Rough figures, taken from calculations and perturbed at random

approximate HSE06 run on monoclinic HfO2, N-for-O substitution complexed with a Lu-for-Hf substitution finished: binding energy (positive if bound) for neutral pair from neutral constituents = 1.02 eV
approximate HSE06 run on GaN, Ga self-interstitial complexed with a Mn-for-Ga substitution (remark: Mn_Ga–Ga_i(+2) has rearranged away from the named sites) finished: binding energy (positive if bound) for Fermi energy at mid-gap = 3.49 eV
approximate HSE06 run on 4H-SiC, B-for-C substitution complexed with an Al-for-Si substitution finished: binding energy (positive if bound) for (Al(Si)-B(C))′′ formed from Al(Si)′ + B(C)′ = -0.66 eV
approximate HSE06 run on corundum (Al2O3), La-for-Al substitution complexed with a C-for-Al substitution (remark: C_Al–La_Al(-5) can rearrange into a lower defect; C_Al–La_Al(-5) has rearranged away from the named sites; the host may rearrange around C_Al–La_Al(-5); C_Al–La_Al(-5) may not be converged; the host may rearrange around C_Al(-3)) finished: binding energy (positive if bound) for (C(Al)-La(Al))′′′′′ formed from C(Al)′′′ + La(Al)× + 2 e⁻ = 4.06 eV
approximate HSE06 run on wurtzite AlN [P63mc], Ga on Al's site next to Li on Al's site finished: binding energy (positive if bound) for Fermi energy at the conduction band edge = 0.09 eV
approximate HSE06 run on β-Ga2O3 [C2/m], H at an interstitial site complexed with a C-for-O substitution finished: binding energy (positive if bound) for neutral pair from neutral constituents = 1.7 eV